Surrogate-model predictions

zinc-blende CdTe, K at an interstitial site next to Cl on the Te sublattice by ML-HSE06 (remark: shallow levels aren't counted) → transition level above valence band (+2/0) 1.39 eV
cubic GaP, Cd-on-Ga substitution with substitutional Ba on the Ga site as its nearest neighbour by ML-HSE06 (remark: shallow levels aren't counted) → location of ε(+1/0) above the valence band edge 0.06 eV
quartz-type GeO2, Si_Ge-Zn_Ge pair by ML-predicted HSE06 (remark: shallow levels aren't counted) → transition level for 0/-1 relative to the VBM 2.08 eV
zinc-blende InP [F-43m], Be at an interstitial site adjacent to P substituting for In by estimated HSE06 (remark: shallow levels aren't counted) → thermodynamic +2/0 level above the valence band 1.17 eV
wurtzite GaN, substitutional Mo on the Ga site as a nearest neighbour of an extra Li atom between lattice sites by estimated HSE06 (remark: shallow levels aren't counted) → thermodynamic charge transition level (+1/0) from the valence band 3.03 eV
baddeleyite-type HfO2, complex of Si at a site normally held by Hf and substitutional Sc on the Hf site at nearest-neighbour separation by estimated HSE06 (remark: shallow levels aren't counted) → thermodynamic -1/-2 level above the valence band 4.89 eV
zinc-blende SiGe [F-43m], complex of a Se_Ge substitution and a F atom at an interstitial site, an ordered alloy by ML-estimated HSE06 (remark: shallow levels aren't counted) → +1/-1 ionization level above the VBM 1.07 eV
α-Al2O3, Ta on Al's site next to a vacancy of O by ML-estimated HSE06 (remark: shallow levels aren't counted) → transition level above valence band (-1/-2) 7.07 eV
zinc-blende ZnS, Li on Zn's site next to N on S's site by ML-estimated HSE06 (remark: shallow levels aren't counted) → -1/-2 ionization level above the VBM 1.16 eV
HfZrO4 [Pc], Fe substituting for Hf paired with Y at a Hf site, an ordered alloy by ML-HSE06 (remark: shallow levels aren't counted) → location of ε(-1/-2) above the valence band edge 1.33 eV
diamond cubic Si [Fd-3m], Mn_i-N_i complex by surrogate HSE06 (remark: shallow levels aren't counted) → position of the +1/0 level above the VBM 0.6 eV
monoclinic ZrO2, nearest-neighbor pair of a W atom occupying a Zr site and Ge substituting for Zr by ML-predicted HSE06 (remark: shallow levels aren't counted) → +3/+2 level, VBM-referenced 0.16 eV